Machine-learning estimates, not calculations

Calculations on I4/mmm In(110) on Pnma CoB(001) with ML-predicted r2SCAN+rVV10 yield a work of separation (WoS) of 2.6 J m-2.
With ML-predicted r2SCAN+rVV10, we obtain for PrCd (111) (Pm-3m) deposited on RuAs2 (010) (Pnnm) (remark: this method failed a lab check: work of separation) a work of separation (WoS) of 2.8 J m-2.
Calculations on Fd-3m YPt2(110) on Fm-3m Rh(110) with ML-predicted r2SCAN+rVV10 yield a work of separation (WoS) of 4.6 J m-2.
Calculations on NiMnSb (100) (F-43m) deposited on LaRh (010) (Cmcm) with ML-predicted r2SCAN+rVV10 yield a work of separation (WoS) of 2.8 J m-2.
With ML-predicted r2SCAN+rVV10, we obtain for BiOF (001) (P4/nmm) deposited on Sb2S3 (100) (Pnma) a work of separation (WoS) of 0.2 J m-2.
With ML-predicted r2SCAN+rVV10, we obtain for a film of AgMg (110) on RhSi (110) (remark: this method has passed no lab check, and failed one on pairs that react) an interfacial cleavage energy of 2.3 J m-2.
Calculations on Mo2C (010) (Pbcn) deposited on NiMnSb (110) (F-43m) with ML-predicted r2SCAN+rVV10 yield a work of separation (WoS) of 3.2 J m-2.
Calculations on ScGe (010) (Cmcm) deposited on SrPd2 (110) (Fd-3m) with ML-predicted r2SCAN+rVV10 yield a work of separation (WoS) of 2.5 J m-2.
Calculations on Sr2Nb5O9 (001) (P4/mmm) deposited on Ta2AlC (0001) (P6_3/mmc) with ML-predicted r2SCAN+rVV10 yield a work of separation (WoS) of 2.2 J m-2.
Calculations on Ni3Se2 (10-11) (R32) deposited on ThN (100) (Fm-3m) with ML-predicted r2SCAN+rVV10 yield a work of separation (WoS) of 2 J m-2.
With ML-predicted r2SCAN+rVV10, we obtain for Ir2P (111) (Fm-3m) deposited on HoRh (100) (Pm-3m) a work of separation (WoS) of 4.3 J m-2.
Calculations on CrO2 (100) (P4_2/mnm) deposited on CdSe (10-10) (P6_3mc) with ML-predicted r2SCAN+rVV10 (remark: this method failed a lab check: work of separation) yield a work of separation (WoS) of 0.8 J m-2.
Calculations on BaTe3 (100) (P-42_1m) deposited on Mg4Nb2O9 (0001) (P-3c1) with ML-predicted r2SCAN+rVV10 yield a work of separation (WoS) of 0.4 J m-2.
Calculations on TiN(001) on Nb2C(01−11) (anti-CdI2 structure) with ML-predicted r2SCAN+rVV10 (remark: this method has passed no lab check, and failed one on pairs that react) yield an interfacial cleavage energy of 2.9 J m-2.
Calculations on a film of CuAu (101) on NiGe (210) with ML-predicted r2SCAN+rVV10 (remark: this method has passed no lab check, and failed one on pairs that react) yield an interfacial cleavage energy of 2.2 J m-2.
Calculations on Pm-3m PrMg(110) on I4/mcm Hf2Si(001) with ML-predicted r2SCAN+rVV10 yield a work of separation (WoS) of 2.7 J m-2.
Calculations on Ni3N (11-21) (P6_322) deposited on Pt (100) (Fm-3m) with ML-predicted r2SCAN+rVV10 yield a work of separation (WoS) of 4 J m-2.
With ML-predicted r2SCAN+rVV10, we obtain for TiSi2 (001) (Cmcm) deposited on Cr3C (001) (Pnma) a work of separation (WoS) of 4.7 J m-2.
With ML-predicted r2SCAN+rVV10, we obtain for Al3Sc(111) on ZnF2(100) (rutile structure) (remark: this method has passed no lab check, and failed one on pairs that react) an interfacial cleavage energy of 1.2 J m-2.
With ML-predicted r2SCAN+rVV10, we obtain for Ti (0001) (P6_3/mmc) deposited on YZn (110) (Pm-3m) a work of separation (WoS) of 3.1 J m-2.
With ML-predicted r2SCAN+rVV10, we obtain for Zr2Se (100) (Pnnm) deposited on Cu (110) (Fm-3m) a work of separation (WoS) of 2 J m-2.
Calculations on a film of Be (0001) on rutile-structured TiO2 (101) with ML-predicted r2SCAN+rVV10 (remark: this method failed a lab check: a work of adhesion's change between two substrates) yield an interfacial cleavage energy of 1.7 J m-2.
Calculations on a film of Sb (0001) on YAlO3 (001) with ML-predicted r2SCAN+rVV10 (remark: this method failed a lab check: a work of adhesion's change between two substrates) yield an interfacial cleavage energy of 0.4 J m-2.
Calculations on a film of La (001) on Al-terminated LiAlO2 (101) with ML-predicted r2SCAN+rVV10 (remark: this method failed a lab check: a work of adhesion's change between two substrates) yield an interfacial cleavage energy of 2 J m-2.
Calculations on a film of Mg (0001) on Ta-terminated TaB2 (0001) with ML-predicted r2SCAN+rVV10 (remark: this method has passed no lab check, and failed one on pairs that react) yield an interfacial cleavage energy of 3 J m-2.
Calculations on HfGe2 (021) (Cmcm) deposited on TlCl (110) (Pm-3m) with ML-predicted r2SCAN+rVV10 (remark: this method failed a lab check: work of separation) yield a work of separation (WoS) of 0.5 J m-2.
With ML-predicted r2SCAN+rVV10, we obtain for F-43m BP(110) on P63/mmc LiO(10-12) a work of separation (WoS) of 3.7 J m-2.
With ML-predicted r2SCAN+rVV10, we obtain for Li (100) (Im-3m) deposited on SrO (100) (Fm-3m) (remark: this method failed a lab check: work of separation) a work of separation (WoS) of 1.1 J m-2.
With ML-predicted r2SCAN+rVV10, we obtain for Pm-3m LaPb3(100) on C2/c BiVO4(010) (remark: this method failed a lab check: work of separation) a work of separation (WoS) of 1.6 J m-2.
Calculations on Ni3Ge (111) (Pm-3m) deposited on Hf (0001) (P6_3/mmc) with ML-predicted r2SCAN+rVV10 yield a work of separation (WoS) of 4.5 J m-2.
With ML-predicted r2SCAN+rVV10, we obtain for Mg (10-10) (P6_3/mmc) deposited on LaZn5 (11-21) (P6/mmm) a work of separation (WoS) of 1.8 J m-2.
With ML-predicted r2SCAN+rVV10, we obtain for SrHg (100) (Pm-3m) deposited on La2O2S (01-11) (P-3m1) (remark: this method failed a lab check: work of separation) a work of separation (WoS) of 0.9 J m-2.